# Approximate values from a learned model for known or invented materials

We ran ML-r2SCAN+rVV10 on a film of CuZn (110) on N-terminated Ta2N (0001) (remark: this method failed a lab check) and found that its interfacial work of separation is 1.69 J m-2.
When a neutral selenium vacancy defect (Vac_Se) in tetragonal Cu3NbSe4 [I-42m, no. 121] (at the Se-rich extreme) is calculated with ML-r2SCAN+rVV10, the ΔE_f is 3.66 eV.
We ran ML-r2SCAN+rVV10 on trigonal HgMoS3Se [P3m1, no. 156] (for T = 300 K) and found that its isotopically pure κ_ph is 6.1 W m⁻¹ K⁻¹.
We ran ML-r2SCAN+rVV10 on triclinic C8H7Cl2N3Te [P-1, no. 2] and found that its CBM effective mass is 3.7 m₀.
We ran ML-r2SCAN meta-GGA on Cr6S5N [P-62m] and found that its incompressibility is 95 GPa.
We ran ML-r2SCAN meta-GGA on F-doped Cu at 700 K and found that its ΔG_seg at grain boundaries is -0.92 eV.
When CuTa on amorphous HfO2 is calculated with ML-r2SCAN meta-GGA (remark: a learned potential made the glass; this method failed a lab check), the effective workfunction Φ_eff is 3.87 eV.
We ran ML-HSE06+SOC on the Hg0.125Mg0.875S/In0.6875Al0.25Ga0.0625As0.4375P0.5625 heterojunction, (110) orientation, at the in-plane lattice constant of Ge (remark: this method failed a lab check) and found that its hole barrier from Hg0.125Mg0.875S into In0.6875Al0.25Ga0.0625As0.4375P0.5625 is -1.92 eV.